# Approximate values from a learned model for possibly hypothetical materials (not first-principles results)

Task: estimate the ML-r²SCAN result for N<sub>3</sub>ReTa<sub>4</sub> (space group No. 187).
Answer: bulk resistivity at room temperature 25.7 μΩ cm

Q: What does ML-PBEsol with spin–orbit coupling give for PPd<sub>2</sub>Rh<sub>6</sub>Te<sub>12</sub> (space group No. 10)?
A: The bulk resistivity at room temperature is 88 μΩ cm.

Task: estimate the ML-r²SCAN result for NbPt<sub>6</sub>Sc (space group No. 123).
Answer: bulk resistivity at room temperature 19.1 μΩ cm

Q: What does ML-r²SCAN give for ScTe<sub>2</sub> (space group No. 11)?
A: The bulk resistivity at room temperature is 70 μΩ cm.

Task: estimate the ML-r²SCAN result for CrGa<sub>5</sub> (space group No. 2).
Answer: bulk resistivity at room temperature 53 μΩ cm

Q: What does ML-r²SCAN give for Pd<sub>5</sub>Sr (space group No. 191)?
A: The bulk resistivity at room temperature is 20.4 μΩ cm.

Q: What does ML-r²SCAN give for LiV2Ga (space group P63/mmc)?
A: The bulk resistivity at room temperature is 71 μΩ cm.

Q: What does ML-r²SCAN give for ZrCo (space group Pm-3m)?
A: The bulk resistivity at room temperature is 14.2 μΩ cm.

Task: estimate the ML-r²SCAN result for Te<sub>2</sub>Zr<sub>3</sub> (space group No. 63).
Answer: bulk resistivity at room temperature 79 μΩ cm

Q: What does ML-PBEsol give for HfNi<sub>24</sub>Os<sub>2</sub>Zn<sub>3</sub> (space group No. 141)?
A: The bulk resistivity at room temperature is 28.7 μΩ cm.

Q: What does ML-PBEsol give for CuLaMnSb<sub>7</sub>Y<sub>2</sub> (space group No. 187)?
A: The bulk resistivity at room temperature is 38.1 μΩ cm.

Task: estimate the ML-r²SCAN result for Ca<sub>3</sub>Ga<sub>2</sub>In<sub>3</sub>Ni<sub>4</sub>Sn (space group No. 64).
Answer: bulk resistivity at room temperature 25.2 μΩ cm

Task: estimate the ML-r²SCAN result for Ge<sub>3</sub>MgNi (space group No. 65).
Answer: bulk resistivity at room temperature 27.5 μΩ cm

Q: What does ML-r²SCAN give for As<sub>4</sub>Cu<sub>3</sub>K<sub>4</sub>Si<sub>2</sub>Te<sub>4</sub> (space group No. 8)?
A: The bulk resistivity at room temperature is 72 μΩ cm.

Task: estimate the ML-r²SCAN result for C<sub>2</sub>Hf<sub>2</sub>LuN<sub>4</sub>Sc<sub>4</sub> (space group No. 5).
Answer: bulk resistivity at room temperature 16.9 μΩ cm

Task: estimate the ML-PBEsol result for YZr3P4 (space group C2/m).
Answer: bulk resistivity at room temperature 19.1 μΩ cm

Q: What does ML-PBEsol with spin–orbit coupling give for AgCaSb (space group No. 189)?
A: The bulk resistivity at room temperature is 57 μΩ cm.

Q: What does ML-r²SCAN give for N<sub>3</sub>OTi<sub>4</sub> (space group No. 221)?
A: The bulk resistivity at room temperature is 28.0 μΩ cm.

Q: What does ML-r²SCAN give for Mn8Sn4Bi3C (space group Pnma, #62)?
A: The bulk resistivity at room temperature is 73 μΩ cm.

Task: estimate the ML-r²SCAN result for CSr<sub>2</sub> (space group No. 10).
Answer: bulk resistivity at room temperature 19.4 μΩ cm

Task: estimate the ML-PBEsol with spin–orbit coupling result for LaIr3Sn2 (space group P6/mmm).
Answer: bulk resistivity at room temperature 25.5 μΩ cm

Q: What does ML-r²SCAN give for Ni<sub>3</sub>Ta<sub>4</sub>W (space group No. 123)?
A: The bulk resistivity at room temperature is 32.2 μΩ cm.

Task: estimate the ML-PBEsol result for AuNiSn<sub>8</sub> (space group No. 21).
Answer: bulk resistivity at room temperature 29.3 μΩ cm

Task: estimate the ML-r²SCAN result for Al<sub>2</sub>Pt<sub>4</sub>Y (space group No. 139).
Answer: bulk resistivity at room temperature 12.2 μΩ cm